# Properties predicted by machine learning for materials that may not exist

ML-r2SCAN+rVV10 run on CuZn(110) on NaTaO3(001) (orthorhombic perovskite structure) (remark: this method failed a lab check) finished: work of separation = 0.75 J m⁻²
ML-HSE run on tetragonal AgBaFPo (space group P4/nmm), polonium antisite on the fluorine site (remark: further charges may be stable) finished: acceptor level (0/-1) above E_v = 0.49 eV
ML-r²SCAN run on amorphous Mg10P5Ta15W70 (remark: a learned potential made the glass; the modulus is about 15% above a fully relaxed glass's) finished: Young modulus = 184 GPa
ML-r²SCAN run on triclinic Ca4N4Ti (space group P-1), at T = 300 K finished: lattice thermal conductivity without isotope scattering = 5.2 W m-1 K-1
ML-r²SCAN run on orthorhombic O7Si2SrZn2 (space group Pmn21) finished: average lattice thermal conductivity κ_L at 300 K without isotope scattering (Boltzmann transport equation, r2SCAN) = 1.71 W m-1 K-1
ML-r²SCAN run on Np2Sc10SeO24 (space group R-3) finished: effective mass of a hole (m*_h) = 20.6 m₀
ML-HSE06 with spin–orbit coupling run on Zn0.375Cd0.625S0.25Se0.75/MgS on GaAs(001) (remark: this method failed a lab check) finished: ΔE_v (first layer relative to the second layer) = 1.62 eV
ML-r²SCAN run on tetragonal ordered Mg0.2Cd0.8Se (102) (space group I-4) finished: surface energy per unit area = 0.41 J m⁻²
ML-r²SCAN run on Ti2HfSi (space group Cmcm), (001) surface finished: surface energy per unit area = 2.22 J m⁻²
ML-r²SCAN run on amorphous SiBAlOxNy (Si:B:Al = 47:27:26, O:N = 50:50) (remark: a learned potential made the glass) finished: ε(0) = 6.69
ML-r²SCAN run on CsCdScF6 (space group Imma), (010) surface finished: ionization potential (IP) = 7.79 eV
ML-r2SCAN+rVV10 run on K(110) on B-ended HfB2(0001) (aluminium diboride structure) (remark: this method failed a lab check) finished: work of separation = 1.99 J m⁻²
ML-HSE run on orthorhombic O9Pb3Ti2Zr (space group Pmm2), niobium substitutional on zirconium (remark: further charges may be stable) finished: acceptor level (0/-1) above E_v = 3.16 eV
ML-r2SCAN+rVV10 with HSE06 band edges run on body-centered cubic Mo (110) contact to cubic SrO (100) (remark: this method failed a lab check) finished: Schottky barrier to the conduction band = 1.34 eV
ML-r2SCAN+rVV10 with HSE06 band edges run on thortveitite-type Y2Si2O7 (110) covered by Fe (110) finished: Schottky barrier to the conduction band = 2.20 eV
ML-HSE run on orthorhombic BaCdTe2 (space group Pnma) finished: estimated band gap E_g = 1.71 eV